At the ML-DFT (r2SCAN) level, Fe$_{2}$TeSF$_{2}$ in No. 99 shows a static ε$_{r}$ of 20.7.

According to ML-r2SCAN and r2SCAN+rVV10, W$_{3}$Te$_{2}$Se$_{4}$ in No. 63 has a static ε$_{r}$ of 12.9.

At the ML-DFT (r2SCAN) level, C$_{11}$H$_{14}$N$_{2}$O$_{6}$S in No. 2 shows a static ε$_{r}$ of 4.28.

According to ML-r2SCAN+U and HSE06, SnNiO$_{3}$ in No. 161 has a static ε$_{r}$ of 10.8.

At the ML-DFT (r2SCAN) level, YBa$_{2}$SbO$_{6}$ in No. 225 shows a static ε$_{r}$ of 21.4.

According to ML-r2SCAN, with HSE06's ε∞, Rb$_{2}$K$_{2}$FrF$_{5}$ in No. 12 has a static ε$_{r}$ of 7.5.

According to ML-DFT (r2SCAN), TiScSbO$_{6}$ in No. 163 has a static ε$_{r}$ of 25.9.

At the ML-DFT (r2SCAN) level, Zr$_{2}$Zn$_{2}$Ca$_{4}$KB$_{6}$O$_{18}$Cl$_{3}$ in No. 102 shows a static ε$_{r}$ of 9.1.

According to ML-DFT (r2SCAN), Ti$_{3}$MgLa$_{2}$Ca$_{2}$O$_{12}$ in No. 4 has a static ε$_{r}$ of 92.

At the ML-r2SCAN+U and HSE06 level, VZnCuO$_{4}$ in No. 74 shows a static ε$_{r}$ of 24.6.

According to ML-DFT (r2SCAN), ReY$_{2}$O$_{5}$ in No. 87 has a static ε$_{r}$ of 18.6.

At the ML-DFT (r2SCAN) level, Sr4HfGe3O12 in R3m shows a static ε$_{r}$ of 25.6.

According to ML-DFT (r2SCAN), Zn$_{2}$MoO$_{7}$S in No. 60 has a static ε$_{r}$ of 9.6.

According to ML-r2SCAN+rVV10, InBiBa$_{2}$Se$_{5}$ in No. 36 has a static ε$_{r}$ of 22.1.

At the ML-DFT (r2SCAN) level, ordered In$_{0.5}$Ga$_{0.5}$SiHSe in No. 62 shows a static ε$_{r}$ of 9.0.

At the ML-r2SCAN and HSE06 level, ZrPdF$_{6}$ in No. 148 shows a static ε$_{r}$ of 6.06.

According to ML-DFT (r2SCAN), SnTiRb8O8 in No. 2 has a static ε$_{r}$ of 8.4.

According to ML-r2SCAN+U and HSE06, ordered Al$_{0.5}$Ga$_{0.5}$AgS$_{2}$O$_{8}$ in No. 15 has a static ε$_{r}$ of 7.6.

At the ML-r2SCAN0 level, Rb$_{3}$CsPo$_{3}$O$_{9}$ in No. 2 shows a static ε$_{r}$ of 11.6.

According to ML-DFT (r2SCAN), CrInMnS$_{4}$ in No. 74 has a static ε$_{r}$ of 11.6.

According to ML-r2SCAN and r2SCAN+rVV10, TeS in No. 1 has a static ε$_{r}$ of 17.1.

At the ML-r2SCAN and HSE06 level, Zn$_{4}$Gd$_{8}$Sr$_{5}$O$_{21}$ in No. 87 shows a static ε$_{r}$ of 20.2.

According to ML-PBEsol+U, PdZnCuF$_{6}$ in No. 15 has a static ε$_{r}$ of 6.8.

According to ML-r2SCAN and r2SCAN+rVV10, Zn$_{2}$Ba$_{2}$Sb$_{2}$O in No. 194 has a static ε$_{r}$ of 18.2.